Estimated by a model fitted to DFT

Within estimated r2SCAN+rVV10, cubic KMgF₃(100) covered by cubic KZnF₃(100) is found to have a work of separation of 1.38 J/m². Within estimated r2SCAN+rVV10, Fd-3m ScNi2(110) on Pm-3m HfRu(110) is found to have a work of separation of 4.09 J/m². Within estimated r2SCAN+rVV10, Rh(111)/Co-terminated CoSi(111) (FeSi structure) (remark: this method has passed no lab check, and failed one on pairs that react) is found to have a work of separation of 4.25 J/m². Within estimated r2SCAN+rVV10, TaN(101̄0) (P6̄m2) covered by rutile IrO₂(100) is found to have a work of separation of 1.78 J/m². Within estimated r2SCAN+rVV10, orthorhombic ZrSi(001) covered by cubic LuRh₂(110) is found to have a work of separation of 4.35 J/m². Within estimated r2SCAN+rVV10, Co(0001) on TaN-ended TaN(10−11) (tungsten carbide structure) (remark: this method has passed no lab check, and failed one on pairs that react) is found to have a work of separation of 3.79 J/m². TiAl(101)/Ga₂O₃(112̄0) (corundum structure) was studied in estimated r2SCAN+rVV10 (remark: this method failed a lab check: a work of adhesion's change between two substrates), where its work of separation equals 2.62 J/m². Within estimated r2SCAN+rVV10, Fm-3m DyH2(111) on P21/m Ir4Si5(100) is found to have a work of separation of 2.37 J/m². P6/mmm CoSn(10-10) on I-42d ZnGeAs2(110) was studied in estimated r2SCAN+rVV10 (remark: this method failed a lab check: work of separation), where its work of separation equals 1.71 J/m². cubic ScPt(110) covered by L12 NbIr₃(100) was studied in estimated r2SCAN+rVV10, where its work of separation equals 4.22 J/m². Pm-3m TiRu(110) on P63/mmc Os(10-11) was studied in estimated r2SCAN+rVV10, where its work of separation equals 5.74 J/m². Within estimated r2SCAN+rVV10, antiperovskite K₃OI(100) covered by tetragonal Cr₅B₃(001) (remark: this method failed a lab check: work of separation) is found to have a work of separation of 2.1 J/m². F-43m InP(110) on I-4 ZnIn2Te4(100) was studied in estimated r2SCAN+rVV10, where its work of separation equals 0.55 J/m². Within estimated r2SCAN+rVV10, chalcopyrite CuBS₂(103) covered by orthorhombic SrCaSi(100) is found to have a work of separation of 1.27 J/m². orthorhombic RuB₂(100) covered by AlB2-type YSi₂(112̄0) was studied in estimated r2SCAN+rVV10, where its work of separation equals 2.42 J/m². tetragonal ScVO₄(101) covered by cubic SrPd₂(100) was studied in estimated r2SCAN+rVV10 (remark: this method failed a lab check: work of separation), where its work of separation equals 1.77 J/m².